Compound	Functional	Remark	Unrelaxed W_sep [J m-2]
largely disordered CrHf on amorphous HfO2	ML-r2SCAN	a learned potential made the glass	4.16
a-HfO2 with a CaW overlayer	ML-r2SCAN	a learned potential made the glass	2.76
a-HfO2 with a CoPd overlayer	ML-r2SCAN	a learned potential made the glass	1.40
a-HfO2 with a ZrNi overlayer	ML-r2SCAN	a learned potential made the glass	3.31
a-Al2O3 with an OsRu overlayer	ML-r2SCAN	a learned potential made the glass	1.67
a-HfO2 with a crystalline MoScC2 overlayer	ML-r2SCAN	a learned potential made the glass	2.14
a-Al2O3 with a scandium overlayer, with 2 O/nm² at the interface	ML-r2SCAN	a learned potential made the glass	4.20
PdFe on amorphous SiO2	ML-r2SCAN	a learned potential made the glass	0.50
a-SiO2 with a BiMo overlayer	ML-r2SCAN	a learned potential made the glass	0.04
a-Al2O3 with a crystalline Zr3YN4 overlayer, with 4.5 O/nm² at the interface	ML-r2SCAN	a learned potential made the glass	4.35
a-HfO2 with a HfMg overlayer, with 7 O/nm² at the interface	ML-r2SCAN	a learned potential made the glass	3.30
AlSi on amorphous Al2O3 with 4.5 O/nm² between them	ML-r2SCAN	a learned potential made the glass	2.62